Surrogate-model predictions

## I4/mmm Ba2SnO4(001) on Fd-3m ZnAl2O4(100)
surrogate r²SCAN+rVV10 results
work of separation: 1.48 J/m²

## tetragonal NbP(001) on fcc Au(100)
surrogate r²SCAN+rVV10 results
work of separation: 3.73 J/m²